Surrogate-model predictions

KCuO2(010) on Si3Ge(210) [diamond structure (310)] by estimated r²SCAN+rVV10 -> work of separation 1.57 J/m²
hexagonal GaN(11-20) on MgGeP2(100) by estimated r²SCAN+rVV10 -> work of separation 1.27 J/m²
Pnma BaCu2S2(101) on P-3m1 AgScSe2(10-10) by estimated r²SCAN+rVV10 -> work of separation 1.59 J/m²
Hf(0001) on BP(111)A by estimated r²SCAN+rVV10 (remark: this method failed a lab check: work of separation) -> work of separation 5.08 J/m²